Sr2CaTeW2O12 in P1 (at 300 K) was studied in ML-r²SCAN, where its isotopically pure lattice thermal conductivity equals 2.21 W/(m K).

Within ML-r²SCAN+rVV10, Ga3SbPbSe7 in R3 is found to have a mean lattice thermal conductivity with one isotope of each element at 300 K by the Boltzmann equation in r2SCAN of 0.64 W/(m K).

Pr2O2(CO3) in Fmm2 (at 300 K) was studied in ML-r²SCAN, where its isotopically pure lattice thermal conductivity equals 2.89 W/(m K).

Within ML-r²SCAN, LaAlGa2Se2S4 in P-1 (at 300 K) is found to have an isotopically pure lattice thermal conductivity of 1.26 W/(m K).

Within ML-r²SCAN, Ba7I2F12 in P2_1 (at 300 K) is found to have an isotopically pure lattice thermal conductivity of 0.87 W/(m K).

Within ML-r²SCAN, Sc6In3Ga3Se8Cl6 in I4/mcm (at 300 K) is found to have an isotopically pure lattice thermal conductivity of 0.84 W/(m K).

Within ML-r²SCAN+rVV10, ZnSnB18P4N in I212121 is found to have a mean lattice thermal conductivity with one isotope of each element at 300 K by the Boltzmann equation in r2SCAN of 19.6 W/(m K).

Within ML-r²SCAN+D4, Mg7Al14SiCl18 in P21/c (temperature: 300) is found to have a mean lattice thermal conductivity with one isotope of each element at 300 K by the Boltzmann equation in r2SCAN of 1.75 W/(m K).

Cu2HgCTeS3 in C2 (temperature: 300) was studied in ML-r²SCAN, where its mean lattice thermal conductivity with one isotope of each element at 300 K by the Boltzmann equation in r2SCAN equals 0.83 W/(m K).

Within ML-r²SCAN+rVV10, Mg6Cd2HgSe5S4 in P-1 (at 300 K) is found to have an isotopically pure lattice thermal conductivity of 2.30 W/(m K).

Within ML-r²SCAN, Dy3NiAlSe7 in P-1 (at 300 K) is found to have an isotopically pure lattice thermal conductivity of 0.92 W/(m K).

Within ML-r²SCAN+rVV10, BaCa2Te3 in P-3m1 (at 300 K) is found to have an isotopically pure lattice thermal conductivity of 4.7 W/(m K).

Sr2La2O5 in C2/c (temperature: 300) was studied in ML-r²SCAN, where its mean lattice thermal conductivity with one isotope of each element at 300 K by the Boltzmann equation in r2SCAN equals 2.65 W/(m K).

Within ML-r²SCAN+rVV10, NaYP2S6 in Cmcm (at 300 K) is found to have an isotopically pure lattice thermal conductivity of 1.12 W/(m K).

Ba3CoRu2O9 in P-3m1 (at 300 K) was studied in ML-r²SCAN+U, where its isotopically pure lattice thermal conductivity equals 6.0 W/(m K).

Within ML-r²SCAN, Cu2MgGeTe4 in I-42m (temperature: 300) is found to have a mean lattice thermal conductivity with one isotope of each element at 300 K by the Boltzmann equation in r2SCAN of 6.5 W/(m K).

Within ML-r²SCAN+rVV10, LaHBr2 in P6_3/mmc (at 300 K) is found to have an isotopically pure lattice thermal conductivity of 6.7 W/(m K).

LiCsTe in F-43m (temperature: 300) was studied in ML-r²SCAN, where its mean lattice thermal conductivity with one isotope of each element at 300 K by the Boltzmann equation in r2SCAN equals 1.61 W/(m K).

Within ML-r²SCAN, InScO3 in R3c is found to have a mean lattice thermal conductivity with one isotope of each element at 300 K by the Boltzmann equation in r2SCAN of 12.8 W/(m K).

Within ML-r²SCAN, Tb4Si3S12 in P21/c (temperature: 300) is found to have a mean lattice thermal conductivity with one isotope of each element at 300 K by the Boltzmann equation in r2SCAN of 0.85 W/(m K).

Within ML-r²SCAN+rVV10, Ga3VO6 in Pbca (at 300 K) is found to have an isotopically pure lattice thermal conductivity of 5.2 W/(m K).

Na2Cr2Sn3GeO12 in Pmm2 (at 300 K) was studied in ML-r²SCAN, where its isotopically pure lattice thermal conductivity equals 5.9 W/(m K).

LaZnAsO in P6_3mc (at 300 K) was studied in ML-r²SCAN, where its isotopically pure lattice thermal conductivity equals 6.4 W/(m K).

MgBe15Cu2Te9Se8 in C2 was studied in ML-r²SCAN+rVV10, where its mean lattice thermal conductivity with one isotope of each element at 300 K by the Boltzmann equation in r2SCAN equals 13.7 W/(m K).